A fitted model's guesses for materials that may not exist (not first-principles results)

We ran ML-r2SCAN meta-GGA on Co1 Cu1 Ta1 (space group P6_3/mmc) and found that its wavelength (dip in reflectance) is 527 nm.
We ran ML-r2SCAN meta-GGA on Al15 Cu20 Pd1 Ta1 (space group I-4m2) and found that its wavelength (dip in reflectance) is 559 nm.
We ran ML-r2SCAN meta-GGA on YRhAl (space group Pnma) and found that its wavelength (dip in reflectance) is 559 nm.
When Ag3 Rh2 Ta3 (space group P-62m) is calculated with ML-r2SCAN meta-GGA, the wavelength (dip in reflectance) is 452 nm.
We ran ML-r2SCAN meta-GGA on Bi2 Pd1 Sr2 (space group C2/m) and found that its wavelength (dip in reflectance) is 602 nm.
When Al1 Cu1 O1 Sb1 (space group P4/nmm) is calculated with ML-r2SCAN meta-GGA, the wavelength (dip in reflectance) is 521 nm.
We ran ML-r2SCAN meta-GGA on Co3 Fe1 Ni3 Pd4 V1 (space group R3m) and found that its wavelength (dip in reflectance) is 515 nm.
When Zr3IrAl5 (space group P-62m) is calculated with ML-r2SCAN meta-GGA, the wavelength (dip in reflectance) is 444 nm.
We ran ML-r2SCAN meta-GGA on Ca2 Ga3 Mg4 Sn1 (space group P-4m2) and found that its wavelength (dip in reflectance) is 568 nm.
When In1 Mn4 Nb1 (space group I-43m) is calculated with ML-r2SCAN meta-GGA, the wavelength (dip in reflectance) is 437 nm.
We ran ML-r2SCAN meta-GGA on Ba1 Co4 (space group P-1) and found that its wavelength (dip in reflectance) is 506 nm.
We ran ML-r2SCAN meta-GGA on La2PtAl (space group R3m) and found that its wavelength (dip in reflectance) is 450 nm.
We ran ML-r2SCAN meta-GGA on Ag2 Pd3 Pt1 Y2 (space group P3m1) and found that its wavelength (dip in reflectance) is 508 nm.
We ran ML-r2SCAN meta-GGA on Au4 In2 Sc3 Zn2 (space group P-3m1) and found that its wavelength (dip in reflectance) is 469 nm.
When In1 Ni4 Ti3 (space group R-3m) is calculated with ML-r2SCAN meta-GGA, the wavelength (dip in reflectance) is 670 nm.
We ran ML-r2SCAN meta-GGA on Al1 Au2 Nb1 Pt8 Sc4 (space group P-3m1) and found that its wavelength (dip in reflectance) is 463 nm.
When Ag8 Au4 Ga14 Li33 Rh3 (space group P-43m) is calculated with ML-r2SCAN meta-GGA, the wavelength (dip in reflectance) is 471 nm.
We ran ML-r2SCAN meta-GGA on Ag3 Ba2 Pt1 Sn4 (space group P-4m2) and found that its wavelength (dip in reflectance) is 472 nm.
When Nb3 S6 Te2 (space group P6_3/mcm) is calculated with ML-r2SCAN meta-GGA, the wavelength (dip in reflectance) is 484 nm.
When Y3HoTmCo2Sn3Pt (space group P-1) is calculated with ML-r2SCAN meta-GGA, the wavelength (dip in reflectance) is 470 nm.
We ran ML-r2SCAN meta-GGA on Ta1 Te4 W1 (space group Pmn2_1) and found that its wavelength (dip in reflectance) is 556 nm.
We ran ML-r2SCAN meta-GGA on Mn2 Pd3 Zn1 (space group Cmmm) and found that its wavelength (dip in reflectance) is 536 nm.
When Hf1 Np3 Pt6 S6 (space group P4/mmm) is calculated with ML-r²SCAN+rVV10, the wavelength (dip in reflectance) is 497 nm.
When Cu1 Mg3 Os2 Y3 (space group P-62m) is calculated with ML-r2SCAN meta-GGA, the wavelength (dip in reflectance) is 517 nm.
We ran ML-r2SCAN meta-GGA on Sc2NiZn3 (space group Pmm2) and found that its wavelength (dip in reflectance) is 442 nm.
When Ca1 Ga2 Rh1 (space group Pnma) is calculated with ML-r2SCAN meta-GGA, the wavelength (dip in reflectance) is 498 nm.
We ran ML-r2SCAN meta-GGA on In1 La2 O1 Pd1 (space group P4/mmm) and found that its wavelength (dip in reflectance) is 485 nm.
When Au1 Sc1 Sr2 Zn1 (space group P-1) is calculated with ML-r2SCAN meta-GGA, the wavelength (dip in reflectance) is 496 nm.
We ran ML-r2SCAN meta-GGA on In7 Sc1 Zn5 (space group Imm2) and found that its wavelength (dip in reflectance) is 549 nm.
We ran ML-r2SCAN meta-GGA on Y2Bi (space group I4/mmm) and found that its wavelength (dip in reflectance) is 620 nm.
We ran ML-r2SCAN meta-GGA on As1 Au3 Sn2 (space group C2/c) and found that its wavelength (dip in reflectance) is 510 nm.
We ran ML-r2SCAN meta-GGA on Cu1 Ge2 Pd1 Sr2 (space group P2_1) and found that its wavelength (dip in reflectance) is 455 nm.